O vacancy in ThOS (P4/nmm) (in the growth that favours it most) was studied in ML-r²SCAN with HSE06 band edges (remark: further charges may be stable), where its defect formation energy at mid-gap equals -0.88 eV.

orthorhombic Rb₂SiO₃ (Cmcm) was studied in ML-r²SCAN0 (remark: without LO-TO splitting), where its highest Γ-point phonon frequency equals 1064 1/cm.

NaSbO3/NaTa0.5Sb0.5O3 on CaGeO3(001) was studied in an ML model of a dielectric-dependent hybrid with spin–orbit coupling (remark: this method failed a lab check), where its VBM of NaSbO₃ relative to NaTa₀.₅Sb₀.₅O₃ equals -0.17 eV.

cubic LiTaFeGe (F4̄3m) was studied in ML-DFT (r2SCAN) (remark: without LO-TO splitting), where its highest Γ-point phonon frequency equals 423 1/cm.